A fitted model's guesses for possibly hypothetical materials.

HfO$_{2}$ with a crystalline V$_{3}$TiN$_{4}$ metal gate by ML-r2SCAN (remark: a learned potential made the glass; this method failed a lab check) => effective metal work function 3.97 eV
SiO$_{2}$ with an AgCd metal gate by ML-r2SCAN (remark: a learned potential made the glass; this method failed a lab check) => effective metal work function 3.88 eV
HfSiO$_{4}$ with an Al$_{3}$Ru metal gate by ML-r2SCAN (remark: a learned potential made the glass; this method failed a lab check) => effective metal work function 3.94 eV
SiO$_{2}$ with a Hf$_{3}$Ca metal gate by ML-r2SCAN (remark: a learned potential made the glass; this method failed a lab check) => effective metal work function 2.99 eV
ZrO$_{2}$ with a MnW metal gate, interfacial oxygen 7 nm⁻² by ML-r2SCAN (remark: a learned potential made the glass; this method failed a lab check) => effective metal work function 4.51 eV
Al$_{2}$O$_{3}$ with a ZrN metal gate by ML-r2SCAN (remark: a learned potential made the glass; this method failed a lab check) => effective metal work function 3.26 eV
Hf3Ba on amorphous SiO2 by ML-r2SCAN (remark: a learned potential made the glass; this method failed a lab check) => effective metal work function 2.82 eV
PtRh on amorphous HfO2 with 7 O/nm² between them by ML-r2SCAN (remark: a learned potential made the glass; this method failed a lab check) => effective metal work function 6.17 eV
W3Pd on amorphous ZrO2 by ML-r2SCAN (remark: a learned potential made the glass; this method failed a lab check) => effective metal work function 4.16 eV
HfO$_{2}$ with an Y$_{3}$Zr metal gate by ML-r2SCAN (remark: a learned potential made the glass; this method failed a lab check) => effective metal work function 3.31 eV
SiO$_{2}$ with a Zr$_{3}$Si metal gate by ML-r2SCAN (remark: a learned potential made the glass; this method failed a lab check) => effective metal work function 3.70 eV
largely disordered SrY on amorphous Al2O3 with 4.5 O/nm² between them by ML-r2SCAN (remark: a learned potential made the glass; this method failed a lab check) => effective metal work function 3.10 eV
ZrO$_{2}$ with a Zr$_{3}$Mo metal gate by ML-r2SCAN (remark: a learned potential made the glass; this method failed a lab check) => effective metal work function 3.72 eV
SiO$_{2}$ with a Hf$_{3}$Ag metal gate by ML-r2SCAN (remark: a learned potential made the glass; this method failed a lab check) => effective metal work function 3.79 eV
crystalline ZrAlN2 on amorphous Al2O3 with 2 O/nm² between them by ML-r2SCAN (remark: a learned potential made the glass; this method failed a lab check) => effective metal work function 3.17 eV
Al$_{2}$O$_{3}$ with a Co$_{3}$Sc metal gate by ML-r2SCAN (remark: a learned potential made the glass; this method failed a lab check) => effective metal work function 3.72 eV
HfSb on amorphous HfSiO4 with 7 O/nm² between them by ML-r2SCAN (remark: a learned potential made the glass; this method failed a lab check) => effective metal work function 4.34 eV
Bi3Tl on amorphous HfO2 with 4.5 O/nm² between them by ML-r2SCAN (remark: a learned potential made the glass; this method failed a lab check) => effective metal work function 4.92 eV
HfSiO$_{4}$ with a Zn$_{3}$W metal gate, interfacial oxygen 2 nm⁻² by ML-r2SCAN (remark: a learned potential made the glass; this method failed a lab check) => effective metal work function 4.48 eV
ZrO$_{2}$ with an Ir$_{3}$Rh metal gate by ML-r2SCAN (remark: a learned potential made the glass; this method failed a lab check) => effective metal work function 4.81 eV
Al$_{2}$O$_{3}$ with a crystalline Ta$_{3}$HfC$_{4}$ metal gate by ML-r2SCAN (remark: a learned potential made the glass; this method failed a lab check) => effective metal work function 3.79 eV
ZrO$_{2}$ with a crystalline Hf$_{3}$WC$_{4}$ metal gate, interfacial oxygen 2 nm⁻² by ML-r2SCAN (remark: a learned potential made the glass; this method failed a lab check) => effective metal work function 4.46 eV
HfO$_{2}$ with a Re$_{3}$Mn metal gate by ML-r2SCAN (remark: a learned potential made the glass; this method failed a lab check) => effective metal work function 4.05 eV
ZrO$_{2}$ with a largely disordered Hf$_{3}$Ir metal gate, interfacial oxygen 7 nm⁻² by ML-r2SCAN (remark: a learned potential made the glass; this method failed a lab check) => effective metal work function 3.54 eV
Al$_{2}$O$_{3}$ with an IrOs metal gate by ML-r2SCAN (remark: a learned potential made the glass; this method failed a lab check) => effective metal work function 4.76 eV
ZrO$_{2}$ with a Sb$_{3}$Zr metal gate by ML-r2SCAN (remark: a learned potential made the glass; this method failed a lab check) => effective metal work function 4.25 eV
HfO$_{2}$ with a Sb$_{3}$Hf metal gate by ML-r2SCAN (remark: a learned potential made the glass; this method failed a lab check) => effective metal work function 4.17 eV
Al$_{2}$O$_{3}$ with a largely disordered MgRu metal gate, interfacial oxygen 7 nm⁻² by ML-r2SCAN (remark: a learned potential made the glass; this method failed a lab check) => effective metal work function 3.79 eV
HfSiO$_{4}$ with a Pt$_{3}$Cr metal gate, interfacial oxygen 4.5 nm⁻² by ML-r2SCAN (remark: a learned potential made the glass; this method failed a lab check) => effective metal work function 5.82 eV
HfSiO$_{4}$ with a crystalline Ti$_{3}$TaC$_{4}$ metal gate by ML-r2SCAN (remark: a learned potential made the glass; this method failed a lab check) => effective metal work function 4.61 eV
crystalline HfAlN2 on amorphous Al2O3 with 7 O/nm² between them by ML-r2SCAN (remark: a learned potential made the glass; this method failed a lab check) => effective metal work function 4.67 eV
HfSiO$_{4}$ with a WSi$_{3}$ metal gate by ML-r2SCAN (remark: a learned potential made the glass; this method failed a lab check) => effective metal work function 4.37 eV